# Output of a DFT surrogate for known or invented materials (not simulated directly)

| compound | symmetry | theory | result |
|---|---|---|---|
| AuRhSr3 | Amm2 | ML-DFT-r2SCAN | free-carrier plasma frequency 2.50 eV |
| Ba4Ca6Al5In5O25 | P21/c | ML-DFT-r2SCAN | predicted band-gap energy 3.14 eV |
| Ga2N3Si(091) surface | Pnnm | ML-DFT-r2SCAN | ionization potential (IP) 5.48 eV |
| CePtZn | Pnma | ML-DFT-r2SCAN | resistivity ρ at 300 K 55 uOhm cm |